rubidium chloride (100) [Fm-3m] with a sodium (110) [Im-3m] overlayer | ML-r²SCAN+rVV10 (remark: this method failed a lab check) | W_sep 0.15 J/m^2
indium monoselenide (0001) [R3m] with a titanium disilicide (010) [Fddd] overlayer | ML-r²SCAN+rVV10 (remark: this method failed a lab check) | W_sep 0.46 J/m^2
P21/m ZrTe3(001) on P42/mnm SnO2(100), fit 2 | ML-r²SCAN+rVV10 (remark: this method failed a lab check) | W_sep 0.33 J/m^2
I4/mmm In(110) on I-4 ZnAl2Se4(100) | ML-r²SCAN+rVV10 (remark: this method failed a lab check) | W_sep 0.48 J/m^2
Ru2B3 (10-12) [P63/mmc] with a zirconium (0001) [P63/mmc] overlayer | ML-r²SCAN+rVV10 (remark: this method failed a lab check) | W_sep 5.11 J/m^2
strontium orthotitanate (001) [I4/mmm] with a ruthenium diarsenide (010) [Pnnm] overlayer | ML-r²SCAN+rVV10 (remark: this method failed a lab check) | W_sep 0.45 J/m^2
nickel antimonide (10-10) [P63/mmc] with a Ti2AlN (0001) [P63/mmc] overlayer, lattice match 4 | ML-r²SCAN+rVV10 (remark: this method failed a lab check) | W_sep 3.16 J/m^2
Fm-3m HfC(100) on Fm-3m ScN(100) | ML-r²SCAN+rVV10 (remark: this method failed a lab check) | W_sep 1.26 J/m^2